Machine-learning estimates, not calculations

ordered ferroelectric Hf0.5Zr0.5O2 (space group Pc, monoclinic), interstitial manganese (Mn_i) diffusion, q = +4 / estimated r²SCAN / migration barrier 2.47 eV
rock-salt magnesium monoxide (space group Fm-3m, cubic), interstitial chromium (Cr_i) diffusion, q = 0 / estimated r²SCAN / migration barrier 0.42 eV
monoclinic hafnium(IV) oxide (space group P21/c, monoclinic), V_Hf-mediated P_Hf diffusion, q = -3 / surrogate HSE / migration barrier 5.08 eV
wurtzite aluminium nitride (space group P63mc, hexagonal), calcium-on-aluminum substitution adjacent to a sodium-on-aluminum substitution / surrogate HSE / Eb (Ca_Al (q = -1) + Na_Al (q = -1) -> (Ca_Al–Na_Al) (q = -2), > 0 is attractive) -0.15 eV
beta-trisilicon tetranitride (space group P63/m, hexagonal), silver-on-silicon substitution adjacent to a carbon-on-silicon substitution / estimated HSE (remark: shallow levels aren't counted) / trap level Et − Ev (-/2-) 2.26 eV
wurtzite zinc monoxide (space group P63mc, hexagonal), phosphorus-on-oxygen substitution adjacent to a phosphorus-on-zinc substitution / ML-predicted HSE / Eb (P_O (q = -1) + P_Zn (q = +3) -> (P_O–P_Zn) (q = +2), > 0 is attractive) 2.56 eV
zinc-blende gallium(III) antimonide (space group F-43m, cubic), interstitial cobalt (Co_i) diffusion, q = +2 / estimated r²SCAN / migration barrier 0.43 eV
diamond cubic elemental silicon (space group Fd-3m, cubic), iron at an interstitial site adjacent to potassium at an interstitial site / ML-estimated HSE / Eb (Fermi energy at the valence band edge, > 0 is attractive) -0.2 eV
4H-carborundum, beryllium-on-silicon substitution adjacent to a chlorine-on-silicon substitution / ML-predicted HSE / Eb (Fermi energy at the conduction band edge, > 0 is attractive) 0.06 eV
InGaZnO4 (space group P2/m), P on Ga's site next to P on Zn's site, an ordered alloy / ML-estimated HSE / Eb (P_Ga (q = +2) + P_Zn (q = +1) -> (P_Ga–P_Zn) (q = +3), > 0 is attractive) -0.01 eV
zinc-blende GaAs (space group F-43m), Fe on Ga's site next to interstitial Cr / estimated HSE / Eb (neutral defects, > 0 is attractive) 1.27 eV
Si2N2O (space group Cmc21), interstitial K next to interstitial vanadium (V, which isn't a vacancy) / ML-predicted HSE (remark: shallow levels aren't counted) / trap level Et − Ev (+/0) 4.2 eV
baddeleyite (zirconium(IV) oxide), iron at an interstitial site adjacent to an oxygen self-interstitial / ML-predicted HSE / Eb (Fermi energy at the conduction band edge, > 0 is attractive) 0.09 eV
alpha-Al2O3 (space group R-3c), Ca on Al's site next to interstitial K / ML-HSE / Eb (Fermi energy at the conduction band edge, > 0 is attractive) 0.2 eV
HfSiO4 (space group I41/amd), Y on Si's site next to interstitial H / surrogate HSE / Eb (Fermi energy at the conduction band edge, > 0 is attractive) -0.05 eV
diamond (carbon), substitutional iron adjacent to manganese at an interstitial site / ML-predicted HSE (remark: shallow levels aren't counted) / trap depth Ec − Et (0/-) 0.75 eV
bixbyite In2O3 (space group Ia-3), Cd on In's site next to Nb on In's site / surrogate HSE (remark: shallow levels aren't counted) / trap level Et − Ev (2+/+) 0.13 eV
ordered zinc-blende Si0.5Ge0.5 (space group F-43m, cubic), interstitial cobalt (Co_i) diffusion, q = +1 / estimated r²SCAN / migration barrier 0.57 eV
α-quartz silicon(IV) oxide, yttrium-on-silicon substitution adjacent to vanadium at an interstitial site / ML-HSE (remark: shallow levels aren't counted) / donor ionization energy (+/0) 3.32 eV
cubic indium monophosphide (space group F-43m, cubic), iron at an interstitial site adjacent to hydrogen at an interstitial site / ML-HSE / Eb (Fe_i (q = 0) + H_i (q = +1) -> (Fe_i–H_i) (q = +1), > 0 is attractive) 0.58 eV
hexagonal lanthanum sesquioxide (space group P-3m1, trigonal), interstitial zirconium (Zr_i) diffusion, q = +4 / estimated r²SCAN / migration barrier 1.68 eV
2H-tungsten(IV) sulfide (space group P63/mmc, hexagonal), carbon-on-tungsten substitution adjacent to a magnesium-on-tungsten substitution / ML-HSE / Eb (C_W (q = 0) + Mg_W (q = 0) -> (C_W–Mg_W) (q = 0), > 0 is attractive) 1.26 eV
sphalerite zinc monoselenide, yttrium-on-zinc substitution adjacent to cobalt at an interstitial site / ML-HSE / Eb (Y_Zn (q = +1) + Co_i (q = 0) -> (Y_Zn–Co_i) (q = +1), > 0 is attractive) 0.13 eV
beta-gallium sesquioxide (space group C2/m, monoclinic), molybdenum-on-gallium substitution adjacent to a sulfur-on-oxygen substitution / ML-HSE / Eb (Mo_Ga (q = +1) + S_O (q = 0) -> (Mo_Ga–S_O) (q = +1), > 0 is attractive) -0.03 eV
diamond-cubic Ge (space group Fd-3m), interstitial C next to interstitial Cl / ML-HSE (remark: shallow levels aren't counted) / trap level Et − Ev (+/0) 0.38 eV
h-BN (space group P63/mmc), Be on B's site next to interstitial K / estimated HSE / Eb (Be_B (q = 0) + K_i (q = +1) -> (Be_B–K_i) (q = +1), > 0 is attractive) 1.08 eV
zinc-blende GaP (space group F-43m), interstitial Cu next to interstitial Li / ML-estimated HSE / Eb (Cu_i (q = -1) + Li_i (q = +1) -> (Cu_i–Li_i) (q = 0), > 0 is attractive) 0.8 eV
α-quartz germanium(IV) oxide (space group P3121, trigonal), interstitial boron (B_i) diffusion, q = -1 / surrogate r²SCAN / migration barrier 2.12 eV
orthorhombic yttrium(III) fluoride (space group Pnma, orthorhombic), interstitial tellurium (Te_i) diffusion, q = +2 / ML-r²SCAN / migration barrier 1.25 eV
cubic yttrium sesquioxide (space group Ia-3, cubic), phosphorus-on-yttrium substitution adjacent to manganese at an interstitial site / ML-HSE (remark: shallow levels aren't counted) / trap level Et − Ev (4+/3+) 1.86 eV
ZrSiO4 (space group I41/amd), Ba on Si's site next to Se on O's site / ML-estimated HSE / Eb (Ba_Si (q = -1) + Se_O (q = 0) -> (Ba_Si–Se_O) (q = -1), > 0 is attractive) 1.15 eV
zinc-blende CdTe (space group F-43m), interstitial N next to interstitial O / ML-estimated HSE / Eb (N_i (q = +1) + O_i (q = 0) -> (N_i–O_i) (q = +1), > 0 is attractive) 0.62 eV